Formula & Space group & Method & Result \\
\hline
MoTeO$_{6}$ & R-3 & ML-r2SCAN+U & ΔH$_{f}$ -1.44 eV/atom \\
Ba$_{6}$CoSn$_{4}$Ir$_{4}$N$_{3}$ & P-3m1 & ML-r2SCAN & ρ(300 K) 50 micro-ohm cm \\